crystal, space group, functional, Drude plasma energy ħΩ_p [eV]
MgYNi, Pnma, ML-r2SCAN, 3.5
MgZr3P4, P2/c, ML-r2SCAN, 4.0